Surrogate-model predictions

| crystal | theory | remark | result |
|---|---|---|---|
| Y2BiO2 (101) grown on Co2FeAl (111) | ML-estimated r²SCAN+rVV10 | - | interface separation energy 2.25 J m⁻² |
| NiAs (10-10) grown on Xe (111) | ML-estimated r²SCAN+rVV10 | this method failed a lab check: work of separation | interface separation energy 0.17 J m⁻² |
| MnIr (101) grown on ScRh3 (100) | ML-estimated r²SCAN+rVV10 | - | interface separation energy 4.62 J m⁻² |
| R-3m RbDyO2(0001) on Pbam Pb3O4(110) | ML-estimated r²SCAN+rVV10 | - | interface separation energy 0.71 J m⁻² |
| Os (10-10) grown on Pd (100) | ML-estimated r²SCAN+rVV10 | - | interface separation energy 5.15 J m⁻² |
| film of Pb (111) on rutile-type TiO2 (101) | ML-estimated r²SCAN+rVV10 | this method failed a lab check: a work of adhesion's change between two substrates | work of interfacial separation per unit area 0.47 J m⁻² |
| Ir (111) grown on AgSbF6 (100) | ML-estimated r²SCAN+rVV10 | this method failed a lab check: work of separation | interface separation energy 1.13 J m⁻² |
| ScNi2 (111) grown on Y2C (0001) | ML-estimated r²SCAN+rVV10 | - | interface separation energy 3.24 J m⁻² |
| Rh (111) grown on NiGe (001) | ML-estimated r²SCAN+rVV10 | - | interface separation energy 3.54 J m⁻² |
| Im-3m Ta(100) on P63/mmc Pt2Si3(10-10) | ML-estimated r²SCAN+rVV10 | - | interface separation energy 4.19 J m⁻² |
| Mg (10-10) grown on ZrTe5 (010) | ML-estimated r²SCAN+rVV10 | - | interface separation energy 0.77 J m⁻² |
| CoPt (100) grown on Ti2N (210) | ML-estimated r²SCAN+rVV10 | - | interface separation energy 4.59 J m⁻² |
| NbC (100) grown on Mo3Ga (100) | ML-estimated r²SCAN+rVV10 | - | interface separation energy 2.93 J m⁻² |
| Pm-3m LuMg(100) on Pm-3m KZnF3(100) | ML-estimated r²SCAN+rVV10 | this method failed a lab check: work of separation | interface separation energy 2.93 J m⁻² |
| film of Li (110) on YSi (111) | ML-estimated r²SCAN+rVV10 | this method has passed no lab check, and failed one on pairs that react | work of interfacial separation per unit area 1.37 J m⁻² |
| film of Pb (111) on WO3 (001) | ML-estimated r²SCAN+rVV10 | this method failed a lab check: a work of adhesion's change between two substrates | work of interfacial separation per unit area 0.56 J m⁻² |